Estimated by a model fitted to DFT

Q: What does surrogate HSE06 give for an oxygen self-interstitial complexed with hafnium-site arsenic in monoclinic hafnium(IV) oxide (P21/c, no. 14) (remark: shallow levels aren't counted)?
A: The transition level above valence band (-3/-5) is 5.32 eV.

Q: What does estimated HSE06 give for aluminum-site germanium complexed with aluminum-site copper in alpha-aluminum(III) oxide (R-3c, no. 167) (remark: shallow levels aren't counted)?
A: The transition level above valence band (0/-1) is 3.44 eV.

Q: What does ML-predicted HSE06 give for gallium-site silicon complexed with gallium-site nickel in wurtzite gallium mononitride (remark: shallow levels aren't counted)?
A: The transition level above valence band (+1/0) is 0.49 eV.